Surrogate-model predictions

At the estimated r2SCAN+rVV10 level, tetragonal V8N(100) on cubic Ti2C(100) shows an ideal work of separation of 4.36 J/m2. At the estimated r2SCAN+rVV10 level, orthorhombic Ag3PS4(100) on zircon-type TbAsO4(100) shows an ideal work of separation of 0.63 J/m2. According to estimated r2SCAN+rVV10, hexagonal YGa2(0001) on hexagonal SrCuAs(11-20) (remark: this method failed a lab check: work of separation) has an ideal work of separation of 1.93 J/m2. According to estimated r2SCAN+rVV10, tetragonal PtS(110) on zircon-type CaCrO4(110) has an ideal work of separation of 0.61 J/m2. At the estimated r2SCAN+rVV10 level, cubic Si(100) on tetragonal SnO(001) shows an ideal work of separation of 1.48 J/m2. According to estimated r2SCAN+rVV10, body-centered cubic Mo(100) on orthorhombic CuTe(001) has an ideal work of separation of 2.31 J/m2. According to estimated r2SCAN+rVV10, Pd(001) on ZnO(11−20) (wurtzite structure) (remark: this method failed a lab check: a work of adhesion's change between two substrates) has an ideal work of separation of 1.54 J/m2. According to estimated r2SCAN+rVV10, hexagonal close-packed Lu(0001) on ilmenite-type CaSnO3(01-12) (remark: this method failed a lab check: work of separation) has an ideal work of separation of 3.71 J/m2. According to estimated r2SCAN+rVV10, an AgMg(110)/fluorite-structured NiSi2(110) stack (remark: this method has passed no lab check, and failed one on pairs that react) has an ideal work of separation of 1.97 J/m2. At the estimated r2SCAN+rVV10 level, Fm-3m Ir(100) on R3c BiFeO3(11-20) (remark: this method failed a lab check: work of separation) shows an ideal work of separation of 2.42 J/m2. According to estimated r2SCAN+rVV10, cubic YP(100) on tetragonal CoGa3(100) has an ideal work of separation of 1.31 J/m2. At the estimated r2SCAN+rVV10 level, I4/mmm CsAuCl3(112) on F-43m GaSb(110) shows an ideal work of separation of 0.75 J/m2. According to estimated r2SCAN+rVV10, orthorhombic NiGe(001) on trigonal CaCd2As2(10-11) (remark: this method failed a lab check: work of separation) has an ideal work of separation of 1.08 J/m2. At the estimated r2SCAN+rVV10 level, MAX-phase Ti2GaN(0001) on monoclinic ZrSe3(001) (remark: this method failed a lab check: work of separation) shows an ideal work of separation of 3.13 J/m2. According to estimated r2SCAN+rVV10, P21/m ZrTe3(10-1) on Pm-3m PrHg(110) has an ideal work of separation of 1.71 J/m2. At the estimated r2SCAN+rVV10 level, Chevrel-phase Mo3Te4(01-12) on hexagonal Tc(0001) shows an ideal work of separation of 1.55 J/m2. At the estimated r2SCAN+rVV10 level, hexagonal Ru(10-11) on cubic BeS(110) (remark: this method failed a lab check: work of separation) shows an ideal work of separation of 2.04 J/m2. At the estimated r2SCAN+rVV10 level, cation-ordered rock-salt Li3NbO4(100) on monoclinic Ga2O3(100) shows an ideal work of separation of 1.59 J/m2. According to estimated r2SCAN+rVV10, I4/mmm In(110) on Fddd RuAl2(001) (remark: this method failed a lab check: work of separation) has an ideal work of separation of 1.93 J/m2. According to estimated r2SCAN+rVV10, face-centered cubic Rh(110) on rhombohedral SbI3(01-12) (remark: this method failed a lab check: work of separation) has an ideal work of separation of 2.05 J/m2. According to estimated r2SCAN+rVV10, cubic Ir(111) on monoclinic LaTaO4(001) (remark: this method failed a lab check: work of separation) has an ideal work of separation of 1.06 J/m2. According to estimated r2SCAN+rVV10, monoclinic SrGa4O7(110) on rhombohedral Al4C3(0001) has an ideal work of separation of 1.5 J/m2. At the estimated r2SCAN+rVV10 level, body-centered cubic K(110) on hexagonal Hf(10-10) shows an ideal work of separation of 0.92 J/m2. At the estimated r2SCAN+rVV10 level, CrSi2-type TaGe2(0001) on hexagonal TiB2(10-11) shows an ideal work of separation of 3.38 J/m2.